Surrogate-model predictions

surrogate HSE06 run on ZnSe (F-43m), Zn-site Ge with an adjacent Zn vacancy in charge state 0, zinc-blende finished: migration enthalpy = 1.83 eV
ML-predicted HSE06 run on cubic Sc2O3 (Ia-3), Zr on the Sc sublattice as a nearest neighbour of a single Fe atom replacing Sc (remark: shallow levels aren't counted) finished: transition level for 0/-1 relative to the VBM = 5.14 eV
ML-HSE06 run on HfZrO4 (Pc), Ta on the Hf sublattice as a nearest neighbour of the Ca-on-Zr substitution, an ordered alloy (remark: shallow levels aren't counted) finished: position of the -2/-3 level above the VBM = 5.35 eV
surrogate HSE06 run on α-quartz SiO2, antimony replacing a silicon atom paired with an oxygen atom at an interstitial site (remark: shallow levels aren't counted) finished: position of the -1/-3 level above the VBM = 7.07 eV
ML-estimated HSE06 run on bixbyite In2O3, first-neighbour pair formed by As on the O sublattice and Na on the In sublattice (remark: shallow levels aren't counted) finished: transition level above valence band (+3/+1) = 1.6 eV
surrogate HSE06 run on B4 ZnO, B_Zn-Na_i complex finished: fixed-charge binding energy (q = +2) = -0.24 eV
ML-HSE06 run on 4H-SiC, first-neighbour pair formed by As at a site normally held by Si and one Fe atom in an interstitial position finished: pair binding energy (As_Si(+1) + Fe_i(0) → As_Si–Fe_i(+1)) = 0.05 eV
ML-estimated r2SCAN run on Y3Al5O12 (Ia-3d), interstitial molybdenum diffusion, garnet, charge +4 finished: long-range migration barrier = 1.48 eV